Crystal	Space group	Functional	Plasma frequency [eV]
La3IrGa	P-1	ML-r²SCAN	2.18
Sr2CoCuP2	P-6m2	ML-r²SCAN	2.01
cesium palladium rhodium oxide (CsPdRh$_{3}$O$_{8}$)	P4/mmm, #123	ML-r2SCAN+U	1.56
InHfTi$_{2}$Ga intermetallic	Cm, #8	ML-r²SCAN	1.96
HfZr$_{3}$Ti$_{2}$Fe$_{3}$ intermetallic	R$\bar{3}$m, #166	ML-r²SCAN	2.88
La$_{2}$Cu$_{2}$Ge$_{2}$NH	P$\bar{4}$m2, #115	ML-r²SCAN	3.94
Cu3Si	Pmmm	ML-r²SCAN	7.56
Zr$_{4}$GeGa$_{3}$	P6$_{3}$22, #182	ML-r²SCAN	2.82
strontium aluminum nitride (Sr$_{5}$Al$_{2}$N$_{4}$)	Cmce, #64	ML-r²SCAN	1.87
SrHf$_{2}$Zn$_{4}$Ag$_{2}$Ru$_{2}$Pt$_{2}$	P4/mmm, #123	ML-r²SCAN	3.52
hafnium magnesium zinc nitride (Hf$_{10}$MgZn$_{2}$N$_{5}$)	P4/mmm, #123	ML-r2SCAN+rVV10	3.05
Sr2Pt3Ag5	Ibam	ML-r²SCAN	3.45